Machine-learning estimates, not calculations

| Compound | System | Method | Remark | Result |
|---|---|---|---|---|
| ZnO (zinc oxide) | Te_{O}–Va_{Zn} pair | ML-predicted HSE06 | shallow levels aren't counted | transition level above valence band (0/-1) 1.98 eV |
| monoclinic zirconia | Li_{Zr}–Cu_{i} pair | surrogate HSE06 | shallow levels aren't counted | transition level above valence band (+1/0) 1.03 eV |
| monoclinic hafnium oxide | F_{O}–Mn_{i} pair | surrogate HSE06 | shallow levels aren't counted | transition level above valence band (0/-1) 5.37 eV |
| 4H-silicon carbide | Be_{Si}–Co_{i} pair | surrogate HSE06 | shallow levels aren't counted | transition level above valence band (+1/0) 0.63 eV |